Within ML-r2SCAN, F and Zn on each other's sites in BaAgZnF7 (space group P21/c) (charge: 0) is found to have a formation energy of a pair of neighbouring anti-site defects of 3.4 eV.